These calculated values have been blurred a little, so none is exact.

If approximate r2SCAN+rVV10 is used for an orthorhombic nickel germanide (101)/AlB2-type ThNi2(10-11) stack, the resulting work per unit area to separate the interface into two free surfaces is about 2.82 J m⁻².
Evaluating the work per unit area to separate the interface into two free surfaces for P42/mnm ZnF2(100) on Fm-3m ZrO2(111) with approximate r2SCAN+rVV10 gives 1.5 J m⁻².
If you need the work per unit area to separate the interface into two free surfaces for Fm-3m PbS(110) on P21/c Pb2O3(10-1), approximate r2SCAN+rVV10 gives 0.56 J m⁻².
We report the approximate r2SCAN+rVV10 work per unit area to separate the interface into two free surfaces for a hexagonal hafnium diboride (10-11)/trigonal Sb2Te(0001) stack as about 0.6 J m⁻².
The short answer is that the approximate r2SCAN+rVV10 reversible work per unit area to separate the interface into two free surfaces for a lanthanum(001) coating on boron arsenide (110) (remark: this method failed its lab check) is about 1.90 J m⁻².
